A fitted model's guesses for possibly hypothetical materials (not calculations)

## ZrMn2Nb2IrRu2 (P63/mmc, No. 194)
ML-r2SCAN meta-GGA results
ωp: 2.25 eV

## NiSiO3 (P21/c, No. 14)
ML-r2SCAN meta-GGA results
formation energy: -2.26 eV per atom

## body-centered cubic Mo, single scandium impurity atom
ML-r2SCAN meta-GGA results
heat of solution ΔH_sol from the pure element: -0.13 eV

## Cr4As3S5 (R3)
ML-r2SCAN meta-GGA results
formation energy: -0.66 eV per atom

## KNbO3–LaLuO3 heterointerface, (001) orientation, at the in-plane lattice constant of YLuO3
an ML model of a dielectric-dependent hybrid + spin-orbit coupling results
remark: this method failed a lab check
band offset VBM(KNbO3) − VBM(LaLuO3): -0.14 eV

## Gd3Sc9In4N4 (gadolinium scandium indium nitride) (P3m1, No. 156), (11-20) surface plane
ML-BEEF-vdW, on RPBE's structures results
BEEF-vdW oxygen adsorption energy E_ads: -3.30 eV

## BaMoO4(001) covered by RbMnF3(111)
ML-r2SCAN+rVV10 results
remark: this method failed a lab check
interfacial work of separation: 0.83 J/m^2

## GaPSb (62.5% Sb)–AlAsP (50% P) heterointerface, (110) orientation, at the in-plane lattice constant of Zn0.9375Cd0.0625S
ML-HSE06 + spin-orbit coupling results
remark: this method failed a lab check
band offset VBM(GaP0.375Sb0.625) − VBM(AlAs0.5P0.5): 1.61 eV

## Ag (Fm-3m), dilute Ni solute
ML-r2SCAN meta-GGA results
heat of solution ΔH_sol from the pure element: 0.94 eV

## 1L-h-BN/NiAl(110)
ML-r2SCAN+rVV10 with HSE06 band edges results
remark: this method failed a lab check
n-type Schottky barrier height: 3.43 eV

## Li8Yb13O32 (lithium ytterbium oxide) (R32, No. 155)
ML-r2SCAN meta-GGA results
formation energy: -2.64 eV per atom

## a-Ge0.63Pb0.31Ca0.06O1.63
ML-r2SCAN+rVV10 results
remark: a learned potential made the glass
E: 43.9 GPa

## Ti3CuGa2C2 (titanium copper gallium carbide) (P3m1, No. 156)
ML-r2SCAN meta-GGA results
ωp: 3.62 eV

## KAuBr2Cl2 (C2/c, No. 15), neutral Cl vacancy (V_Cl), Cl-rich
ML-r2SCAN+rVV10 results
E_form: 1.77 eV

## BaPbBiAsF4 (Ibam, No. 72)
ML-r2SCAN meta-GGA results
estimated VBM–CBM gap: 0.38 eV

## Ti3Mo2Rh intermetallic (P4/mmm, No. 123), (100) surface plane
ML-r2SCAN meta-GGA results
surface energy γ: 2.47 J/m^2

## SrVO3F (P-62c, No. 190), (10-10) surface plane, from the bulk band edges
ML-r2SCAN+rVV10 results
IP: 7.39 eV

## Sr12Ca10TaAl2Ir (P4/mmm, No. 123)
ML-r2SCAN meta-GGA results
ωp: 1.89 eV

## amorphous silicon yttrium magnesium oxynitride (Si0.83Y0.1Mg0.07O1.321N0.373)
ML-r2SCAN meta-GGA results
remark: a learned potential made the glass
estimated gap with tail states: 3.74 eV

## Rb2HfSiO5 (Cmcm, No. 63)
ML-r2SCAN meta-GGA results
r2SCAN high-frequency relative permittivity: 3.08

## Hf3CO4 (R-3m, No. 166)
ML-r2SCAN meta-GGA results
electron effective mass m*: 0.72 m_e

## Y4TlGa6Pd9 (Cm)
ML-r2SCAN meta-GGA results
formation energy: -0.82 eV per atom

## a-SiO2/a-HfO2 heterostructure with a ternary oxide interlayer of 75 cation% Gd and 25 cation% Sm
ML-r2SCAN meta-GGA results
remark: a learned potential made the glass; this method failed a lab check; the HfO2 is largely crystalline
threshold voltage shift ΔVth: -0.461 V

## FeRbGaF6 (iron rubidium gallium fluoride) (C2, No. 5)
ML-r2SCAN+U and HSE06 results
static dielectric constant: 6.40

## La8As4PS3 (P4/mbm, No. 127)
ML-r2SCAN+rVV10 results
estimated VBM–CBM gap: 0.00 eV

## Al3Cu6SiPd (R-3, No. 148)
ML-r2SCAN meta-GGA results
remark: without LO-TO splitting
highest Γ-point phonon frequency: 352 cm-1

## Mg2SiO4 (Imma, No. 74)
ML-HSE06 hybrid DFT results
ε_inf: 2.83

## HoO_x-inserted amorphous SiO2/HfO2 at a cation dose of 10.9×10¹⁴ cm⁻²
ML-r2SCAN meta-GGA results
remark: a learned potential made the glass; this method failed a lab check; the HfO2 is largely crystalline
threshold voltage shift ΔVth: -0.340 V

## Ru4FeAl5 intermetallic (Cmm2, No. 35)
ML-r2SCAN meta-GGA results
ωp: 3.68 eV

## K2SeI6 (P4/mnc, No. 128), I vacancy (V_I)
ML-DD-RSH-CAM results
remark: further charges may be stable
trap level Et − Ev (-/0): 1.53 eV

## MnNi5As (manganese nickel arsenide) (Ama2, No. 40), (010) surface plane
an ML model of the study of adsorption in HSE06+D4 (starting from r2SCAN's structures) results
adsorption energy E_ads of H2O calculated using HSE06 with the D4 dispersion correction: -0.68 eV

## Na2TcI4Br2 (C2/m, No. 12)
ML-r2SCAN+rVV10 results
mh*: 1.14 m_e